Approximate values from a learned model for possibly hypothetical materials.

Calculations on Sr2OS in Pmmn with ML-r²SCAN+rVV10 yield an average electron effective mass of 0.5 m_e.

With ML-DFT (r2SCAN), we obtain for O-terminated diamond(001) covered by ScNiGa2 a specific interface energy γi of -4.6 J m⁻².

Calculations on the (100) surface of Lu4C3O12 in P-1 with an ML model of the study of adsorption in HSE06 (starting from r²SCAN's structures) yield an adsorption energy E_ads of F at the HSE06 level of 1.5 eV.

Calculations on the (010) surface of ZnAlGeAs3 in Cm with ML-DFT (r2SCAN) yield an IP of 5.2 eV.

Calculations on melt-quenched amorphous Al0.51Si0.49O1.472N0.182 with ML-DFT (r2SCAN) (remark: a learned potential made the glass) yield a total dielectric constant (electronic + ionic) of 6.5.

Calculations on Co7Bi8IrPdRh7 in I-4m2 with ML-DFT (r2SCAN) yield a ħω_p of 2.9 eV.

With ML-r²SCAN with HSE06 band edges, we obtain for W on Gd's site in C6H9GdO9 in Cmc21 (in the growth that favours it most) (remark: further charges may be stable) a formation energy for EF in the middle of the band gap of 2.8 eV.

With an ML model of a dielectric-dependent hybrid with spin–orbit coupling, we obtain for PbZr0.5Ge0.5O3/K0.5Ag0.5NbO3 on Ba0.5Sr0.5TiO3(001) (remark: this method failed a lab check) a valence band offset Ev(PbZr0.5Ge0.5O3) − Ev(K0.5Ag0.5NbO3) of 0.4 eV.